Approximate values: calculated results with some random noise added.

Density functional theory with approximate DFT-r2SCAN puts the binding energy (positive if they attract) (N_O(+2) + F_i(-1) → N_O–F_i(+1)) for N_O–F_i in Ga1 In1 O4 Zn1 (P2/m, an ordered alloy) (remark: N_O–F_i(+1) can rearrange into a lower defect; the host may rearrange around N_O–F_i(+1); N_O–F_i can rearrange into a lower defect; the host may rearrange around N_O(+2); F_i can rearrange into a lower defect) at about 2.57 eV.
According to approximate DFT-r2SCAN, the binding energy (positive if they attract) (As_Si(+1) + v_Ge(-2) → As_Si–v_Ge(-1)) for As_Si–V_Ge in zinc-blende Si0.5Ge0.5 (F-43m, an ordered alloy) (remark: As_Si–v_Ge(-1) can rearrange into a lower defect; v_Ge(-2) can rearrange into a lower defect) equals about 1.6 eV.
Entry for Be_Ga–In_Ga in wurtzite GaN: approximate DFT-HSE06 binding energy (positive if they attract) (Fermi level at the valence band's top) = about 0.14 eV.
With exchange and correlation described by approximate PBE0, the binding energy (positive if they attract) (Cl_O(+3) + Sr_Zr(0) → Cl_O–Sr_Zr(+3)) for Cl on O's site next to Sr on Zr's site in monoclinic ZrO2 (P21/c) (remark: the host may rearrange around Cl_O(+3); the host may rearrange around Sr_Zr(0)) is about 0.69 eV.
